ML estimates for known or invented materials (not simulated directly):

crystal; symmetry; case; functional; remark; result
Ti3Te6PRh9W2; P1, #1; -; ML-r2SCAN meta-GGA; -; C12 97 GPa
BaAlF6; R-3, #148; -; ML-r2SCAN meta-GGA; -; transverse sound velocity 2.17 km s⁻¹
SrYSe2F; P4/mmm; -; ML-r2SCAN+rVV10; -; mean phonon frequency 147 cm⁻¹
Ca3Al3NbSi2O14; P321; P on Si's site, in the growth that favours it most; ML-r2SCAN with HSE06 band edges; further charges may be stable; defect formation energy ΔH_D,q (q = -1, E_F = E_V) 6.36 eV
trigonal ZrS2(0001) on a half-Heusler YPtSb(110) substrate; -; -; ML-r2SCAN+rVV10 with HSE06 band edges; -; conduction band step from YPtSb to ZrS2 -0.42 eV
CoIr2; I4/mmm; -; ML-r2SCAN meta-GGA; -; −Re(ε)/Im(ε) at a wavelength of 633 nm 0.62
PtRh3In2; P6/mmm; -; ML-r2SCAN meta-GGA; -; average elastic wave velocity v_m 2.67 km s⁻¹
NiMnSe2; P-4m2, #115; -; ML-r2SCAN+rVV10; -; energy advantage of parallel spin alignment over the best alternative arrangement -48 meV per magnetic atom